Rough figures, taken from calculations and perturbed at random

monoclinic HfO2 in P21/c, C on O's site next to S on O's site
functional: approximate HSE
remark: C_O–S_O(+6) may not be converged; C_O–S_O(+4) may not be converged; a level of C_O–S_O may be missing
(4+/6+) defect level above the top of the valence band: 2.86 eV